Ga$_{0.1875}$In$_{0.8125}$As–Ga$_{0.125}$In$_{0.875}$As heterointerface, pseudomorphic on GaSb(001) / ML-HSE06 with spin–orbit coupling (remark: this method failed a lab check) / electron barrier from the first layer into the second 0.00 eV
In$_{0.25}$Al$_{0.125}$Ga$_{0.625}$As–Ga$_{0.8125}$Al$_{0.1875}$As heterointerface, pseudomorphic on GaAs(001) / ML-HSE06 with spin–orbit coupling (remark: this method failed a lab check) / electron barrier from the first layer into the second 0.23 eV
In0.6875Al0.125Ga0.1875As0.875Sb0.125/GaAs0.1875Sb0.8125 on GaSb(001) / ML-HSE06 with spin–orbit coupling (remark: this method failed a lab check) / electron barrier from the first layer into the second 0.47 eV
Al$_{0.125}$In$_{0.875}$As–Al$_{0.5}$In$_{0.5}$As heterointerface, pseudomorphic on AlAs(001) / ML-HSE06 with spin–orbit coupling (remark: this method failed a lab check) / electron barrier from the first layer into the second 0.56 eV